Task: estimate the ML-HSE result for Nb4MoO13 in No. 1.
Answer: electronic dielectric constant 4.70

Q: What does ML-r²SCAN give for CsCd4As3 in P4/mmm?
A: The clamped-ion permittivity ε_∞ computed with the r2SCAN functional is 10.6.

Task: estimate the ML-r2SCAN+U and HSE06 result for Mn4SnPb3S3O9 in No. 5.
Answer: electronic dielectric constant 5.04

Q: What does ML-r2SCAN and r2SCAN+rVV10 give for Bi2Sb2Te3S3 in No. 160?
A: The electronic dielectric constant is 19.9.

Task: estimate the ML-r²SCAN result for Li5CaBeAs3 in No. 8.
Answer: clamped-ion permittivity ε_∞ computed with the r2SCAN functional 7.48

Task: estimate the ML-r²SCAN result for Be2B2O5 in No. 36.
Answer: clamped-ion permittivity ε_∞ computed with the r2SCAN functional 2.92

Q: What does ML-HSE give for Sr3InBiO6 in No. 167?
A: The electronic dielectric constant is 4.25.

Task: estimate the ML-HSE result for V2AsPO8F2 in No. 15.
Answer: electronic dielectric constant 3.64

Q: What does ML-r2SCAN+U and HSE06 give for SrZnNiTi3O9 in No. 143?
A: The electronic dielectric constant is 4.55.

Q: What does ML-r²SCAN give for NaBaBr3 in R3c?
A: The electronic dielectric constant is 2.89.

Task: estimate the ML-r²SCAN result for Hf3Ge7O20 in No. 40.
Answer: electronic dielectric constant 3.39

Q: What does ML-r²SCAN give for Ac2HfO5 in No. 62?
A: The clamped-ion permittivity ε_∞ computed with the r2SCAN functional is 3.92.

Task: estimate the ML-r2SCAN and HSE06 result for Y2Mg4Ag3AsO11 in P-1.
Answer: electronic dielectric constant 3.92

Q: What does ML-HSE give for RbMgBeAsP2 in No. 31?
A: The electronic dielectric constant is 6.61.

Q: What does ML-r2SCAN+U and HSE06 give for Cs2AgPu3O12 in R-3m?
A: The electronic dielectric constant is 4.66.

Q: What does ML-r²SCAN give for Ag2ZnSc2S5 in No. 8?
A: The electronic dielectric constant is 7.35.

Q: What does ML-HSE give for Ag2ZrTeO6 in No. 225?
A: The electronic dielectric constant is 4.42.

Q: What does ML-HSE give for K3HfCr2Cl12 in No. 12?
A: The electronic dielectric constant is 3.04.

Q: What does ML-r²SCAN give for KSeO2(PO4) in No. 70?
A: The electronic dielectric constant is 2.47.

Task: estimate the ML-r²SCAN result for TlSc(AlO3)2 in No. 148.
Answer: clamped-ion permittivity ε_∞ computed with the r2SCAN functional 4.21

Task: estimate the ML-r2SCAN+U and HSE06 result for Nb2VNiO8 in No. 99.
Answer: electronic dielectric constant 5.58

Task: estimate the ML-r²SCAN result for LuTa(AsO4)2(SO4) in Cc.
Answer: clamped-ion permittivity ε_∞ computed with the r2SCAN functional 2.94

Q: What does ML-r²SCAN give for Nb6I13F in Cc?
A: The electronic dielectric constant is 6.66.

Q: What does ML-r2SCAN and r2SCAN+rVV10 give for Ba2SnSe2O2 in No. 11?
A: The electronic dielectric constant is 4.73.

Q: What does ML-r2SCAN+U and HSE06 give for Cs2Na4Co2O5 in No. 136?
A: The electronic dielectric constant is 3.23.

Task: estimate the ML-HSE result for Fe2ZrF8 in No. 12.
Answer: electronic dielectric constant 2.29

Task: estimate the ML-r²SCAN result for SmInO3 in Ibca.
Answer: clamped-ion permittivity ε_∞ computed with the r2SCAN functional 4.14

Q: What does ML-r2SCAN+U and HSE06 give for Ba2GdTaO6 in Fm-3m?
A: The electronic dielectric constant is 4.08.

Q: What does ML-HSE give for CsAt3 in No. 62?
A: The electronic dielectric constant is 4.94.

Task: estimate the ML-r²SCAN result for Mg2SrWO6 in No. 225.
Answer: clamped-ion permittivity ε_∞ computed with the r2SCAN functional 4.08

Task: estimate the ML-r²SCAN result for Cs6NpO6 in No. 148.
Answer: electronic dielectric constant 3.49

Q: What does ML-HSE06, on the structure from r2SCAN+rVV10 give for C3O6Cl8 in No. 18?
A: The optical dielectric constant ε_∞ calculated with HSE06 is 2.52.